# ML estimates (not simulated directly)

Q: What does ML-r2SCAN+rVV10 give for ordered CsSnI0.5Br0.3125Cl2.1875 (Amm2)?
A: The hole effective mass is 0.38 m₀.

Q: What does ML-r²SCAN give for La3NbO7 (Cmcm)?
A: The hole effective mass is 2.20 m₀.